Task: estimate the ML-r2SCAN+rVV10 result for GaBiO3 (space group Cmc21).
Answer: splitting of the top two valence bands 0.218 eV

Q: What does ML-r2SCAN give for Mg3LuCaLiN4 (space group P21/m)?
A: The splitting of the top two valence bands is 0.024 eV.

Q: What does ML-r2SCAN+rVV10 give for PaBa2Cs3S6 (space group C2/m)?
A: The splitting of the top two valence bands is 0.005 eV.

Task: estimate the ML-r2SCAN result for ZrSr2GeO6 (space group Ima2).
Answer: splitting of the top two valence bands 0.012 eV

Q: What does ML-r2SCAN+rVV10 give for TlSb3F18 (space group P-3)?
A: The splitting of the top two valence bands is 0.000 eV.

Task: estimate the ML-r2SCAN+rVV10 result for N2H5BF4 (space group C2/c).
Answer: splitting of the top two valence bands 0.004 eV

Task: estimate the ML-r2SCAN result for BaNb2O11V2 (space group R-3m).
Answer: splitting of the top two valence bands 0.035 eV

Q: What does ML-r2SCAN give for Cu2CdO2 (space group C2/c)?
A: The splitting of the top two valence bands is 0.099 eV.

Q: What does ML-r2SCAN+rVV10 give for Pu6Hf4Mn3C2O22 (space group P-1)?
A: The splitting of the top two valence bands is 0.044 eV.

Task: estimate the ML-r2SCAN result for Cu2BiInO6 (space group R-3).
Answer: splitting of the top two valence bands 0.021 eV

Task: estimate the ML-r2SCAN+rVV10 result for AlZn2AsS2 (space group P3m1).
Answer: splitting of the top two valence bands 0.002 eV

Task: estimate the ML-r2SCAN+rVV10 result for KAg2VS4 (space group Ama2).
Answer: splitting of the top two valence bands 0.061 eV